Estimates, from a fitted model

# ML-estimated shear modulus [GPa]; ML-estimated thermal conductivity κ [W/(cm K)]; ML-estimated linear thermal expansion coefficient [10⁻⁶/K]; ML-estimated volume per atom [Å^3]; ML-estimated highest Raman-active frequency [THz]
Tl1.99In0.01Fe3Si3: 46.8 0.069 13.0 15.7 13.3
Co2 Ge1 S4 (space group Pnma): 41.8 0.0264 12.6 17.2 13.0
MnNi1.8Co0.2Ge (space group Fm-3m): 45.0 0.154 13.9 12.3 8.16
F3 Li2 Rb1: 22.3 0.0201 31.6 13.5 11.2
Fe2 Pt1: 62 0.396 10.0 13.6 7.53
Ba2 O6 V1 Yb1: 55 0.0278 8.6 15.0 24.0